Please note that all values here are machine-learned estimates of the indicated method's results, not actual calculations or measurements. Some random noise has been added.

For the separation energy per unit area (after relaxation, impurity kept on the side that minimizes the energy) of V-ended A15-type V3Si(001) covered first with N at 10.3 atoms per nm² and then with W(110) (remark: not checked against measurements), ML-estimated r2SCAN yields about 3.7 J/m².
For one N atom in an interstitial position next to one Cl atom in place of a host F atom in fluorite CaF2, the pair binding energy (energy of the isolated neutral defects minus that of the neutral pair) at the ML-estimated HSE06 level of theory is 0.4 eV.
We report the ML-estimated r2SCAN bulk-to-interface transfer energy (dopant energy at the best interface site minus that in the semiconductor) for a single W interstitial sitting between the amorphous Al0.6Ti0.4O1.7 film and the Si(001) surface (remark: an idealized interface; a learned potential made the glass) as -0.1 eV.
Applied to a vacancy on the Y sublattice next to an extra Pd atom between lattice sites in bixbyite Y2O3 (remark: all defects neutral), ML-estimated HSE06 gives the defect-pair binding energy as 7.7 eV.
Next is one Au atom in an interstitial position at the interface that Ge(111) forms with V3Rh (remark: an idealized interface), where ML-estimated r2SCAN puts the minimum segregation energy (interface minus semiconductor interior, at the most favourable site) at -3.0 eV.
The total binding energy (neutral cluster relative to all its separate neutral parts, positive if bound) obtained with ML-estimated HSE06 for the dopant-decorated vacancy SnZn3V in Si is about 6.2 eV.
Density functional theory with ML-estimated r2SCAN puts the separation energy per unit area (after relaxation, impurity kept on the side that minimizes the energy) for the CuAu(101)/CrB-type TaB(111) interface with an amount of C equivalent to 0.83 ML (remark: not checked against measurements) at 0.9 J/m².
Modelling monolayer MoTe2 with a single Au atom replacing Te sitting right next to a vacancy on the Mo sublattice (remark: all defects neutral) with ML-estimated HSE06, one finds that the binding energy is about 1.09 eV.
Within the ML-estimated HSE06 approximation, the pair binding energy (neutral charge states, negative if unbound) for one P atom in place of a host N atom and the Sc interstitial side by side in GaN takes the value 1.4 eV.
Q: What is the ML-estimated r2SCAN+rVV10 relaxed work of adhesion for a layer of Ni(001) on a substrate of tetragonal zirconia-type HfO2(101) with 2.2e14 atoms/cm² of B sandwiched between them (remark: this method failed a lab check: a work of adhesion's change between two substrates)? A: about 1.37 J/m².
The ML-estimated HSE06 functional places the neutral-pair binding energy (positive when the pair is more stable than its separate neutral parts) for Sr on the La sublattice and Co at an interstitial site on neighbouring sites in La2O3 (P-3m1) at about 4.2 eV.
Density functional theory with ML-estimated HSE06 puts the neutral-state binding energy for one vanadium atom in an interstitial position as a nearest neighbour of Cu on the Ge sublattice in Ge at 2.09 eV.
